Surrogate-model predictions

Q: What does ML-estimated r2SCAN+rVV10 give for hexagonal WC(101̄0) on top of cubic CuI(110) (remark: this method failed a lab check: work of separation)?
A: The work of separation is 1.2 J/m².

Task: estimate the ML-estimated r2SCAN+rVV10 result for the Ca(001)–rutile-type GeO₂(110) interface (remark: this method failed a lab check: a work of adhesion's change between two substrates).
Answer: work of separation 2.6 J/m²

Q: What does ML-estimated r2SCAN+rVV10 give for cubic ZnAl₂O₄(111) on top of foordite SnNb₂O₆(100)?
A: The work of separation is 2.2 J/m².

Task: estimate the ML-estimated r2SCAN+rVV10 result for orthorhombic Ag₃Sn(100) on top of tetragonal Ba₂CaWO₆(101) (remark: this method failed a lab check: work of separation).
Answer: work of separation 0.9 J/m²

Task: estimate the ML-estimated r2SCAN+rVV10 result for 2H-AgAlO₂(101̄0) on top of tetragonal LaOBr(001).
Answer: work of separation 0.3 J/m²

Q: What does ML-estimated r2SCAN+rVV10 give for fcc Rh(111) on top of pyrochlore Bi₂Ru₂O₇(111)?
A: The work of separation is 2.5 J/m².

Q: What does ML-estimated r2SCAN+rVV10 give for rhombohedral MgTiO₃(0001) on top of rhombohedral ZnTiO₃(0001)?
A: The work of separation is 2.5 J/m².

Q: What does ML-estimated r2SCAN+rVV10 give for Im-3m W(110) on I-4 Ni3P(101)?
A: The work of separation is 4.7 J/m².

Task: estimate the ML-estimated r2SCAN+rVV10 result for D03 LaMg₃(111) on top of cubic ScPtSb(110) (remark: this method failed a lab check: work of separation).
Answer: work of separation 2.1 J/m²

Task: estimate the ML-estimated r2SCAN+rVV10 result for NaCl-type ThGe(100) on top of ZrSi2-type HfGe₂(010).
Answer: work of separation 2 J/m²

Task: estimate the ML-estimated r2SCAN+rVV10 result for P63mc GaN(11-20) on I-42d MgGeP2(100).
Answer: work of separation 1.3 J/m²

Task: estimate the ML-estimated r2SCAN+rVV10 result for orthorhombic Fe₃Al₂Si₄(010) on top of monoclinic SrBi₂O₄(100) (remark: this method failed a lab check: work of separation).
Answer: work of separation 1.1 J/m²

Q: What does ML-estimated r2SCAN+rVV10 give for orthorhombic RuGa₂(010) on top of rhombohedral GeSb₂Te₄(0001)?
A: The work of separation is 1 J/m².

Task: estimate the ML-estimated r2SCAN+rVV10 result for cubic LaCd(100) on top of C15 YRh₂(100).
Answer: work of separation 3.5 J/m²

Task: estimate the ML-estimated r2SCAN+rVV10 result for hcp Os(101̄0) on top of L12 ThRh₃(100).
Answer: work of separation 5.2 J/m²

Q: What does ML-estimated r2SCAN+rVV10 give for tetragonal MnIr(112) on top of cubic RbCaF₃(110) (remark: this method failed a lab check: work of separation)?
A: The work of separation is 0.9 J/m².

Q: What does ML-estimated r2SCAN+rVV10 give for Fm-3m Al(110) on I4/mcm CoSn2(100)?
A: The work of separation is 1.8 J/m².

Task: estimate the ML-estimated r2SCAN+rVV10 result for rhombohedral Bi(011̄5) on top of rhombohedral MgAl₂Se₄(0001) (remark: this method failed a lab check: work of separation).
Answer: work of separation 0.2 J/m²

Task: estimate the ML-estimated r2SCAN+rVV10 result for rhombohedral Ga₂O₃(011̄2) on top of orthorhombic YAlO₃(100).
Answer: work of separation 1.5 J/m²

Q: What does ML-estimated r2SCAN+rVV10 give for the Au(001)–NbC(110) interface (remark: this method has passed no lab check, and failed one on pairs that react)?
A: The work of separation is 2.9 J/m².

Task: estimate the ML-estimated r2SCAN+rVV10 result for tetragonal AlGaAs₂(100) [zincblende (110)] on top of orthorhombic LaGaO₃(100).
Answer: work of separation 2 J/m²

Q: What does ML-estimated r2SCAN+rVV10 give for cubic Yb(111) on top of trigonal Sc₂C(011̄1)?
A: The work of separation is 1.7 J/m².

Q: What does ML-estimated r2SCAN+rVV10 give for 4H-CdBr₂(0001) on top of tetragonal BaHI(001)?
A: The work of separation is 0.2 J/m².

Task: estimate the ML-estimated r2SCAN+rVV10 result for cubic MgPd(111) on top of orthorhombic Nb₂B₃(010).
Answer: work of separation 3.4 J/m²